Q: What does ML-r²SCAN give for SrMoAl6 in P4/mmm?
A: The stiffness coefficient c$_{66}$ is 57.4 GPa.

Q: What does ML-r2SCAN+rVV10 give for Sc$_6$Te$_5$ in C2/m?
A: The stiffness coefficient c$_{66}$ is 36.0 GPa.

Q: What does ML-r²SCAN give for barium tellurite in P4$_1$?
A: The stiffness coefficient c$_{66}$ is 20.6 GPa.

Task: estimate the ML-r²SCAN result for Sc$_4$Fe$_6$Sn$_2$P$_2$S$_5$ in C2/m.
Answer: stiffness coefficient c$_{66}$ 48.6 GPa

Task: estimate the ML-r²SCAN result for PmFe4Pt8 in I4/mmm.
Answer: stiffness coefficient c$_{66}$ 66.0 GPa

Q: What does ML-r²SCAN give for Y3Be2Zn4 in C2/m?
A: The stiffness coefficient c$_{66}$ is 50.7 GPa.

Task: estimate the ML-r²SCAN result for Zr3RhPd2 in Cmmm.
Answer: stiffness coefficient c$_{66}$ 14.0 GPa

Q: What does ML-r2SCAN+rVV10 and r2SCAN give for Ag$_2$HgGeSe$_2$Te$_2$ in C2?
A: The stiffness coefficient c$_{66}$ is 16.7 GPa.

Task: estimate the ML-r²SCAN result for Pa$_2$RuCu in P4/mmm.
Answer: stiffness coefficient c$_{66}$ 35.0 GPa

Task: estimate the ML-r²SCAN result for MgNiIn in C2/m.
Answer: stiffness coefficient c$_{66}$ 48.4 GPa

Task: estimate the ML-r2SCAN+rVV10 result for Cr$_6$P$_3$TeSe$_2$ in C2/m.
Answer: stiffness coefficient c$_{66}$ 59.7 GPa

Task: estimate the ML-r²SCAN result for Ca$_2$RuMg$_2$ in C2/m.
Answer: stiffness coefficient c$_{66}$ 21.5 GPa

Task: estimate the ML-r2SCAN+U result for Ni2CoTaO6 in P21/m.
Answer: stiffness coefficient c$_{66}$ 86.3 GPa

Q: What does ML-r2SCAN+U give for Mn13Mo4Sb2Si2O28 in C2/m?
A: The stiffness coefficient c$_{66}$ is 43.1 GPa.

Q: What does ML-r²SCAN give for LuGa$_2$Nb in Pnma?
A: The stiffness coefficient c$_{66}$ is 87.4 GPa.

Q: What does ML-r2SCAN+rVV10 give for Ba$_4$LaSe$_5$ in I4/mmm?
A: The stiffness coefficient c$_{66}$ is 56.2 GPa.